Surrogate-model predictions

cubic La(100) on FeRh(100) | ML-predicted r2SCAN+rVV10 | interface separation energy: 3.17 J/m2
P4/nmm InBi(102) on Fd-3m NdPt2(111) | ML-predicted r2SCAN+rVV10 | interface separation energy: 2.09 J/m2
ThN(110) on AlSb(100) | ML-predicted r2SCAN+rVV10 (remark: this method failed a lab check: work of separation) | interface separation energy: 1.99 J/m2
Zr3Al3C5(0001) on AgInSe2(103) | ML-predicted r2SCAN+rVV10 (remark: this method failed a lab check: work of separation) | interface separation energy: 1.74 J/m2